Estimates, from a fitted model

# ML-estimated fundamental band gap [electron-volts]; ML-estimated volume per atom V₀ [Å³]
RbYCdGa₂Se₆: 2.39 27.8
P2S2O9: 6.02 13.02
Mo₀.₉₆Ta₀.₀₄Te₂ (molybdenum tantalum telluride): 0.87 25.0
Li₂Sn(AsSe₃)₂: 1.32 24.1
Ba₀.₉Cd₀.₁Al₄Se₇ (barium cadmium aluminum selenide): 3.32 25.7
K₄Yb₀.₁Sn₀.₉Te₃ (potassium ytterbium tin telluride): 1.43 40.0
CeBrO: 3.09 21.3
EuHfS₃ (europium hafnium sulfide): 1.22 22.4
Ag0.65Bi0.45I1.8Br0.2: 1.62 36.4
H0.98I0.02F: 8.93 10.02
N0.92As0.98Se0.02: 2.05 16.34
CsTb₂Tl₃Te₅ (cesium terbium thallium telluride): 1.14 36.4
Cs₂HBiBr₆: 2.69 35.5
Sr3Ti2Te5Cl4: 0.72 28.5
LiB₄.₅Sc₄.₅PbO₁₅: 4.62 11.01
AlTlGeO₄: 4.38 15.71